Compound & Space group & System & Theory & Remark & Result \\
\hline
largely disordered Ni3Hf on amorphous Al2O3 with 4.5 O/nm² between them & - & - & ML-DFT-r2SCAN & a learned potential made the glass & rigid work of separation 3.30 J m⁻² \\
interface between Pd (001) and Ta2B (101) & - & - & ML-r2SCAN+rVV10 & this method failed a lab check & work of separation W_sep 5.17 J m⁻² \\
4H-SiC (000-1) with a Ti overlayer & - & - & ML-r2SCAN with HSE06 band edges & this method failed a lab check & n-type barrier height 0.65 eV \\
monoclinic PaCa2Na3S6 & C2/m, No. 12 & neutral v_S center, S-rich limit & ML-DFT-r2SCAN & - & energy of formation 4.57 eV \\
Ba7H10Al3FNO12P3 & P-1 & - & ML-r2SCAN+rVV10 & - & shear modulus G 23.8 GPa \\
tetragonal Nb3Ti2Ba4KO16 & P4/mmm, No. 123 & - & ML-r2SCAN+rVV10 & - & formation energy per atom -3.26 eV per atom \\
tetragonal RuPdSe4 & I41md, No. 109 & - & ML-DFT-r2SCAN & - & shear modulus G 44.5 GPa \\
rhombohedral Ni15Mg2Y2 & R-3m, No. 166 & - & ML-DFT-r2SCAN & - & formation energy per atom -0.20 eV per atom \\
rhombohedral Ga4C3 & R-3m, No. 166 & C_i center & ML-r2SCAN with HSE06 band edges & further charges may be stable & (0/−1) acceptor level above the valence band 1.07 eV \\
tetragonal CuYbAs2 & P4/nmm, No. 129 & - & ML-DFT-r2SCAN & - & bulk modulus B_0 81 GPa \\
MnPt (110) (P4/mmm) on an Al (111) (Fm-3m) substrate & - & - & ML-r2SCAN+rVV10 & this method failed a lab check & work of separation W_sep 3.71 J m⁻² \\
monoclinic SrBa2Sb2 & P21/c, No. 14 & temperature: 300 K & ML-r2SCAN+rVV10 & - & lattice thermal conductivity κ_pure of isotopically pure material 0.61 W/m-K \\
tetragonal AlNi2Sc5 & I4/mcm, No. 140 & - & ML-DFT-r2SCAN & - & Drude plasma frequency 2.09 eV \\
triclinic CuBiF5 & P-1, No. 2 & - & ML-DFT-r2SCAN & - & m_h 8.3 m_e \\
hexagonal TaScNaKO5 & P63/mmc, No. 194 & temperature: 300 K & ML-DFT-r2SCAN & - & lattice thermal conductivity κ_pure of isotopically pure material 3.7 W/m-K \\
Hf0.8Be0.2O1.8 gate dielectric on Ge7Sn & - & - & ML-r2SCAN with hybrid band edges & a learned potential made the glass; this method failed a lab check & conduction band offset (barrier for electrons) 3.24 eV \\
Zn3BN3 & Aea2 & N vacancy & ML-DFT-HSE06 & further charges may be stable & (+1/0) donor level above the valence band 1.92 eV \\
a-SiO2/a-HfO2 interface with P–Sc oxide interlayer (cation ratio 50:50) & - & - & ML-DFT-r2SCAN & a learned potential made the glass; this method failed a lab check; the HfO2 is largely crystalline & Vth change -0.279 V \\
Yb3MnSi5 & P-62m & neutral Mn vacancy, Mn-rich & ML-DFT-r2SCAN & - & energy of formation 1.14 eV \\
Sr2CdHg3Ir2O12 & P21 & neutral Sr vacancy, Sr-rich & ML-DFT-r2SCAN & - & energy of formation 8.96 eV \\
tetragonal In2LiPTe2(111) slab & I-4m2, No. 119 & from the bulk band edges & ML-DFT-HSE06 & - & valence band maximum below the vacuum level 5.61 eV \\
amorphous 90.7BaO·9.3Sc2O3 & - & - & ML-r2SCAN+rVV10 & a learned potential made the glass & formation energy per atom (E_form) -3.00 eV per atom \\
monoclinic ScLa2Na3Se6(20-1) slab & C2/m, No. 12 & - & ML-r2SCAN+rVV10 & - & surface energy per unit area 0.53 J m⁻² \\
1L-MoSSe (S side down)/Tl (0001) interface & - & - & ML-r2SCAN+rVV10 & - & unrelaxed W_sep 0.53 J m⁻² \\